Surrogate-model predictions

1. Fm-3m HfB12(100) on Fm-3m KI(100): ML-predicted r2SCAN+rVV10 (remark: this method failed a lab check: work of separation) work of separation 0.5 J/m²
2. Im-3m lithium(110) on P4mm barium titanate (100): ML-predicted r2SCAN+rVV10 (remark: this method failed a lab check: work of separation) work of separation 1.9 J/m²
3. Cmcm Hf3AlN(021) on Pm-3m VTc(110): ML-predicted r2SCAN+rVV10 work of separation 4.6 J/m²
4. Fm-3m sodium fluoride (100) on P4/nmm NdSF(001): ML-predicted r2SCAN+rVV10 work of separation 0.3 J/m²
5. P-62m palladium silicide (0001) on P-6m2 LiPd(10-11): ML-predicted r2SCAN+rVV10 work of separation 2.6 J/m²
6. Pm-3m TiTc(110) on Fm-3m HfO2(110): ML-predicted r2SCAN+rVV10 (remark: this method failed a lab check: work of separation) work of separation 2.1 J/m²
7. Pm-3m MgAu(100) on Ibam V6Si5(110): ML-predicted r2SCAN+rVV10 work of separation 2.5 J/m²
8. R-3 MgPdF6(01-12) on P42/mnm magnesium antimonate (101): ML-predicted r2SCAN+rVV10 work of separation 0.8 J/m²
9. Fm-3m yttrium nitride (100) on Fm-3m sodium bromide (110): ML-predicted r2SCAN+rVV10 work of separation 0.4 J/m²
10. Fm-3m lanthanum monotelluride (100) on I4/mmm NbGa3(101): ML-predicted r2SCAN+rVV10 work of separation 1.5 J/m²
11. film of calcium(001) on Co2Si-type dinickel silicide (101): ML-predicted r2SCAN+rVV10 (remark: this method has passed no lab check, and failed one on pairs that react) work of separation 2.5 J/m²
12. Fm-3m gold(110) on C2/m Pt3Si(10-1): ML-predicted r2SCAN+rVV10 work of separation 2.7 J/m²
13. Im-3m lithium(111) on Fm-3m neodymium monosulfide (100): ML-predicted r2SCAN+rVV10 work of separation 1 J/m²
14. P42/mnm tantalum dioxide (100) on Fm-3m hafnium oxide (110): ML-predicted r2SCAN+rVV10 (remark: this method failed a lab check: work of separation) work of separation 1.9 J/m²
15. Fm-3m sodium fluoride (100) on R-3m CuRhO2(10-14): ML-predicted r2SCAN+rVV10 work of separation 0.3 J/m²
16. I4/mcm TiSb2(110) on Pm-3m ScPt(110): ML-predicted r2SCAN+rVV10 work of separation 1.9 J/m²
17. P-4m2 InGaSb2(001) [zincblende (100)] on P63/m praseodymium bromide (11-20): ML-predicted r2SCAN+rVV10 work of separation 0.2 J/m²
18. P4/mmm TiAlN2(001) [rock salt (100)] on I-42d magnesium germanium phosphide (001): ML-predicted r2SCAN+rVV10 (remark: this method failed a lab check: work of separation) work of separation 1.8 J/m²
19. Im-3m tungsten(110) on Fm-3m rhodium(111): ML-predicted r2SCAN+rVV10 work of separation 5.9 J/m²
20. Pnma tin selenide (100) on Fm-3m magnesium germanide (110): ML-predicted r2SCAN+rVV10 work of separation 0.9 J/m²
21. P63mc GaN(10-10) on Fm-3m Ar(100): ML-predicted r2SCAN+rVV10 work of separation 0.2 J/m²
22. Fm-3m holmium monotelluride (100) on R-3m Ca2PI(0001): ML-predicted r2SCAN+rVV10 (remark: this method failed a lab check: work of separation) work of separation 0.3 J/m²
23. Pnnm platinum digermanide (110) on I4/mmm Y2BiO2(103): ML-predicted r2SCAN+rVV10 work of separation 1.1 J/m²
24. Mg(0001) on K-ended KMgF3(001) (cubic perovskite structure): ML-predicted r2SCAN+rVV10 (remark: this method failed a lab check: a work of adhesion's change between two substrates) work of separation 0.2 J/m²